| compound | symmetry | functional | interband contribution to ε2 at 0.75 eV |
|---|---|---|---|
| trigonal PReZr | P3 | ML-r2SCAN | 33 |